Estimates from a network trained on simulations for known or invented materials (not calculations)

CaNi2Pd4 (#12)
functional: ML-r²SCAN
12 component of the elastic stiffness tensor in Voigt notation: 108 GPa